Values estimated by a neural network for real and hypothetical materials (not first-principles results)

ML-r2SCAN+rVV10 gives BaMoSi in P4/nmm an elastic stiffness constant C66 of 49.0 GPa. ML-r2SCAN+rVV10 gives B4S3F6 in I212121 (at a temperature of 300 K) a heat-capacity-weighted anharmonic linewidth-to-frequency ratio in percent of 3.18. ML-r2SCAN gives Tm6ZnNi36P23 in Cmmm a ΔE_f with SOC of -0.75 eV/atom. ML-r2SCAN+rVV10 gives Ba2InSnO5 in Cc an electronic density of states N(E_F) with SO coupling of 0.0612 per eV per atom.